# Values estimated by a neural network for known or invented materials (not first-principles results)

[ML-r2SCAN meta-GGA] Tm4Co13C4 (Cmmm) (remark: 4f moments left out): Js = 0.56 T
[ML-r²SCAN+rVV10] LaPr3Cu4 (P3m1) (remark: 4f moments left out): Js = 0.03 T
[ML-r²SCAN+U+rVV10] CuMg4O5 (R-3m): Js = 0.01 T
[ML-r2SCAN meta-GGA] Mn2FeGeS6 (R3): Js = 0.30 T
[ML-r2SCAN meta-GGA] Sr5NiO6 (C2/m): Js = 0.02 T
[ML-r2SCAN meta-GGA] ZrMoCu2Ge4 (P42/nmc): Js = 0.01 T
[ML-r2SCAN meta-GGA] Sr7Y2TaIr2O18 (Fm-3m): Js = 0.02 T
[ML-r2SCAN meta-GGA] Pu(TeO3)2 (P21/c): Js = 0.33 T
[ML-r2SCAN meta-GGA] Ni5Pt3 (Immm): Js = 0.63 T
[ML-r2SCAN meta-GGA] Sc2NbNi3Zn3 (Pnnm): Js = 0.03 T
[ML-r2SCAN meta-GGA] Sc2Mn3Si (P63/mmc): Js = 0.02 T
[ML-r²SCAN+U] Cr9O14 (R32): Js = 0.00 T